# Neural-network predictions

ML-DFT-r2SCAN run on Al2Li2Se3S (space group C2, no. 5), (001) slab, from the bulk band edges finished: electron affinity = 2.87 eV
ML-DFT-r2SCAN run on GaCrTaO6 (space group P42nm), (110) surface, from the bulk band edges finished: electron affinity = 6.41 eV
ML-DFT-HSE06 run on Ba2CdSe3 (space group Pnma), (100) surface, from the bulk band edges finished: electron affinity = 2.58 eV
ML-DFT-HSE06 run on GaSc(BO3)2 (space group R-3), (10-14) surface, from the bulk band edges finished: electron affinity = 2.16 eV